# Neural-network predictions for materials that may not exist

Calculations on orthorhombic Ca2AsN3 (Cmc2_1, #36) with ML-r2SCAN yield a largest thickness coupling k2 of 12.76 %.
With ML-r2SCAN+rVV10 and r2SCAN, we obtain for monoclinic Sr4Tm2Te3S4 (Pc, #7) a largest thickness coupling k2 of 0.17 %.
With ML-r2SCAN, we obtain for ZnAl5O7Cl3 (Cmc21) a largest thickness coupling k2 of 0.64 %.
Calculations on Ni2ScSbO6 (C2) with ML-r2SCAN+U and HSE06 yield a largest thickness coupling k2 of 0.43 %.
With ML-r2SCAN, we obtain for triclinic Zn6H11C10N11O16 (P1, #1) a largest thickness coupling k2 of 1.61 %.
Calculations on monoclinic BaSr3Zn2As4 (P2, #3) with ML-r2SCAN yield a largest thickness coupling k2 of 3.28 %.
Calculations on cubic Na2MgSi (P-43m, #215) with ML-r2SCAN yield a largest thickness coupling k2 of 0.16 %.
With ML-r2SCAN, we obtain for orthorhombic Tm3AuSnS7 (Aea2, #41) a largest thickness coupling k2 of 4.11 %.